Within an ML model of the study of a defect (r2SCAN, against HSE06's band edges), B-site Si in AgBS2 (#122) (remark: further charges may be stable) is found to have a defect's formation energy in mid-gap, under the growth that favours it of 1.49 eV.

Within ML-r2SCAN+rVV10 with HSE06 band edges, In on As's site in AsInSe3 (Pnma) (in the growth that favours it most) (remark: further charges may be stable) is found to have a formation energy with Fermi level in mid gap of 0.24 eV.

Ga-site Co in LaMg2GaO5 (#140) (at the allowed chemical potentials that minimize its formation energy) was studied in ML-r2SCAN with HSE06 band edges (remark: further charges may be stable), where its formation energy with Fermi level in mid gap equals 0.17 eV.

An interstitial Fe atom in CuInO2 (#166) (at the allowed chemical potentials that minimize its formation energy) was studied in ML-r2SCAN with HSE06 band edges (remark: further charges may be stable), where its formation energy with Fermi level in mid gap equals 3.25 eV.

As-site C in BaInAsSe (#160) was studied in an ML model of the study of a defect (r2SCAN+rVV10, against HSE06's band edges) (remark: further charges may be stable), where its defect's formation energy in mid-gap, under the growth that favours it equals 3.36 eV.

Within ML-r2SCAN with HSE06 band edges, O-site F in Sn2O(SO4) (#114) (at the allowed chemical potentials that minimize its formation energy) (remark: further charges may be stable) is found to have a formation energy with Fermi level in mid gap of 0.69 eV.

Within ML-r2SCAN with HSE06 band edges, a Ga-on-Ge antisite in Ca2GaGeP (#11) (at the allowed chemical potentials that minimize its formation energy) (remark: further charges may be stable) is found to have a formation energy with Fermi level in mid gap of 0.76 eV.

A Sc-on-S antisite in Sc2S3 (#2) (at the allowed chemical potentials that minimize its formation energy) was studied in ML-r2SCAN+rVV10 with HSE06 band edges (remark: further charges may be stable), where its formation energy with Fermi level in mid gap equals 1.71 eV.